Rough figures, taken from calculations and perturbed at random

1. ZnS, Ag interstitial carrying total charge +1, zinc-blende: approximate HSE06 long-range migration barrier (in all three dimensions) 0.28 eV
2. α-Al2O3, vacancy-assisted Ca on Al sites (with V_Al) [-4]: approximate r2SCAN (remark: 2 of the search's elastic bands or relaxations gave no result, which could hide a lower path; The guest and the vacancy have formal charges of one sign, so they may repel, and be kept together only by the definition) migration energy (within the (0 0 1) plane) 2.32 eV
3. Sc2O3 [Ia-3], -4 state of Mg on Sc moving with a neighbouring V_Sc, bixbyite: approximate r2SCAN (remark: The guest and the vacancy have formal charges of one sign, so they may repel, and be kept together only by the definition) rate-limiting migration barrier (in all three dimensions) 2.06 eV
4. ZnTe, 0 state of substitutional Se on the Te sublattice diffusing with a Te vacancy, zinc-blende: approximate r2SCAN rate-limiting migration barrier (in all three dimensions) 1.41 eV
5. Mo [Im-3m], Ru migration by the vacancy mechanism, bcc, on Mo's site, paired with a vacancy of Mo: approximate r2SCAN long-range migration barrier (in all three dimensions) 1.42 eV
6. SnO2 [P42/mnm], interstitial Ta atom [+3], rutile: approximate r2SCAN (remark: At the lowest form or the saddle a carrier is only weakly bound, and spreads over much of the supercell) migration barrier (within the (0 0 1) plane) 1.91 eV
7. CdTe, diffusing Ge interstitials, q = +2, zinc-blende: approximate HSE06 migration energy (in all three dimensions) 0.5 eV
8. SrTiO3 [I4/mcm], Sb interstitial [+3], tetragonal: approximate HSE06 (remark: At the highest saddle the closed shell isn't the lowest electronic state) energy barrier for diffusion (excluding formation) (in all three dimensions) 2.42 eV
9. C [Fd-3m], Sb migration by the interstitial mechanism, diamond-cubic, charge +1, unpaired electrons: 2: approximate r2SCAN (remark: The final single points moved r2SCAN's barrier by +0.16 eV, so it depends on the k-points, or on which electronic state a run finds; If the spin changes on the way, to 0 unpaired electrons, the barrier in r2SCAN could be as low as 5.20 eV; If the spin changes on the way, to 0 unpaired electrons, the barrier in HSE06 could be as low as 5.27 eV) migration energy (in all three dimensions) 6.54 eV
10. ZrO2 [P21/c], germanium migration by the interstitial mechanism, monoclinic, charge +4: approximate r2SCAN migration barrier (within the (1 0 0) plane) 2.73 eV
11. LiTaO3, Hf atom at an interstitial site in charge state +4, rhombohedral: approximate r2SCAN diffusion barrier (within the (0 0 1) plane) 4.22 eV
12. ZnSe, Mn atom at an interstitial site with charge +1, zinc-blende, unpaired electrons: 4: approximate HSE06 migration barrier (in all three dimensions) 0.43 eV